Estimated by a model fitted to DFT

wurtzite GaN, C_Ga-Hf_Ga pair
functional: surrogate HSE06
pair binding energy (C_Ga(+1) + Hf_Ga(+1) → C_Ga–Hf_Ga(+2)): 0.04 eV

θ-Al2O3 (C2/m), N_O substitution next to Se at an O site
functional: ML-HSE06
binding energy (positive if they attract) (Fermi level at the conduction band's bottom): 0.08 eV